Machine-learning estimates, not calculations

When the complex formed by manganese at an interstitial site and an indium substitutional on hafnium (Mn_i–In_Hf) in monoclinic HfO2 is calculated with ML-predicted HSE06 hybrid DFT (remark: shallow levels aren't counted), the transition level above valence band (+4/+3) is 0.9 eV.